Machine-learning estimates, not calculations

With estimated r²SCAN+rVV10, we obtain for R-3m CuCrO2(1-102) on Fm-3m CaSe(100) a separation work of 0.63 J m⁻².
Calculations on a B₁₃C₂(011̄2)/YCo₅(101̄0) stack with estimated r²SCAN+rVV10 yield a separation work of 4.88 J m⁻².
With estimated r²SCAN+rVV10, we obtain for a germanium(110)/calcium oxide (100) stack a separation work of 0.6 J m⁻².
Calculations on a TaNi₂(110)/strontium nitride iodide (101̄4) stack with estimated r²SCAN+rVV10 (remark: this method failed a lab check: work of separation) yield a separation work of 1.49 J m⁻².
Calculations on a bismuth oxysulfide (021)/Ba₂NF(011̄2) stack with estimated r²SCAN+rVV10 yield a separation work of 1.22 J m⁻².
Calculations on a platinum silicide (011)/titanium trialuminide (001) stack with estimated r²SCAN+rVV10 yield a separation work of 2.89 J m⁻².
With estimated r²SCAN+rVV10, we obtain for Fm-3m Al(111) on P4/nmm BaHI(001) (remark: this method failed a lab check: work of separation) a separation work of 0.27 J m⁻².
Calculations on a hafnium ditelluride (0001)/Ge₄As₂Te₇(0001) stack with estimated r²SCAN+rVV10 (remark: this method failed a lab check: work of separation) yield a separation work of 0.32 J m⁻².
Calculations on a Pt₃Te₄(0001)/copper indium oxide (011̄2) stack with estimated r²SCAN+rVV10 (remark: this method failed a lab check: work of separation) yield a separation work of 0.64 J m⁻².
With estimated r²SCAN+rVV10, we obtain for an yttrium hexaboride (111)/Cu₃Al(001) stack a separation work of 2.06 J m⁻².
Calculations on the B-terminated aluminium diboride-type titanium diboride (0001)/cobalt(0001) interface with estimated r²SCAN+rVV10 (remark: this method has passed no lab check, and failed one on pairs that react) yield an ideal work of separation (W_sep) of 5.17 J m⁻².
With estimated r²SCAN+rVV10, we obtain for R-3 CaPdF6(11-20) on Pnma Mg2SiO4(100) a separation work of 0.92 J m⁻².
With estimated r²SCAN+rVV10, we obtain for a MgPd(110)/ThRh₃(100) stack a separation work of 3.11 J m⁻².
With estimated r²SCAN+rVV10, we obtain for a platinum(111)/AlB2-type yttrium disilicide (112̄0) stack a separation work of 3.77 J m⁻².
Calculations on P63/mmc Tl(10-10) on C2/c BiVO4(010) with estimated r²SCAN+rVV10 (remark: this method failed a lab check: work of separation) yield a separation work of 0.64 J m⁻².
Calculations on P42/mnm RuO2(100) on Pm-3m TmIn3(110) with estimated r²SCAN+rVV10 yield a separation work of 3.23 J m⁻².
Calculations on an Ir₂Si(001)/Ho₂O₂Se(0001) stack with estimated r²SCAN+rVV10 (remark: this method failed a lab check: work of separation) yield a separation work of 1.47 J m⁻².
With estimated r²SCAN+rVV10, we obtain for the indium oxide (0001) (corundum type)/cerium(111) interface (remark: this method failed a lab check: a work of adhesion's change between two substrates) an ideal work of separation (W_sep) of 2.99 J m⁻².
Calculations on a tantalum oxynitride (111)/barium indate (100) stack with estimated r²SCAN+rVV10 yield a separation work of 1.79 J m⁻².
Calculations on a neodymium scandate (100)/tricalcium tungstate (101̄) stack with estimated r²SCAN+rVV10 yield a separation work of 2.5 J m⁻².
With estimated r²SCAN+rVV10, we obtain for R-3m RbLuS2(0001) on P-3m1 Er2O2Se(0001) a separation work of 0.27 J m⁻².
With estimated r²SCAN+rVV10, we obtain for a HgIn(011̄2)/RbTmS₂(101̄4) stack (remark: this method failed a lab check: work of separation) a separation work of 0.72 J m⁻².
With estimated r²SCAN+rVV10, we obtain for a zirconium disilicide (001)/CaMg₂Bi₂(101̄1) stack (remark: this method failed a lab check: work of separation) a separation work of 0.87 J m⁻².
Calculations on a Nb₃Se₄(112̄0)/copper(100) stack with estimated r²SCAN+rVV10 yield a separation work of 1.29 J m⁻².
With estimated r²SCAN+rVV10, we obtain for Fd-3m YIr2(111) on R-3m Sb2Te2Se(0001) (remark: this method failed a lab check: work of separation) a separation work of 1.81 J m⁻².
Calculations on a titanium trialuminide (101)/dysprosium(101̄1) stack with estimated r²SCAN+rVV10 yield a separation work of 2.79 J m⁻².
With estimated r²SCAN+rVV10, we obtain for a Hf₃AlN(001)/bismuth(011̄2) stack a separation work of 2.12 J m⁻².
With estimated r²SCAN+rVV10, we obtain for a NbGa₃(101)/sodium lutetium sulfide (101̄4) stack (remark: this method failed a lab check: work of separation) a separation work of 0.88 J m⁻².
With estimated r²SCAN+rVV10, we obtain for a hexagonal gallium nitride (101̄0)/aluminum tetraoxycarbide (110) stack a separation work of 1.49 J m⁻².
Calculations on a LaRh₂(110)/TiW(110) [bcc (110)] stack with estimated r²SCAN+rVV10 yield a separation work of 4.36 J m⁻².
With estimated r²SCAN+rVV10, we obtain for a terbium(0001)/magnesium diboride (101̄1) stack a separation work of 3 J m⁻².
With estimated r²SCAN+rVV10, we obtain for a CoPt(101)/AlInN₂(010) [wurtzite (10-10)] stack (remark: this method failed a lab check: work of separation) a separation work of 1.94 J m⁻².